Estimates, from a fitted model

For each compound: ML-estimated bulk modulus [GPa]; ML-estimated average atomic volume [Å³]; ML-estimated formation energy [eV per atom]
La₅Ti₀.₁V₄.₉O₁₇.₀₅: 151 12.15 -3.24
Cu2FeRuO6: 149 10.63 -1.15
YCo4P12: 152 14.06 -0.57
Ca2FeOsS6: 64 20.0 -1.16
Zr₆SiTe₄Rh: 98 22.0 -1.00
Cl₅CrH₈O₄Rb₂: 16.4 16.20 -1.38
NiF: 104 10.88 -1.41
GdPt₃B: 182 15.52 -0.87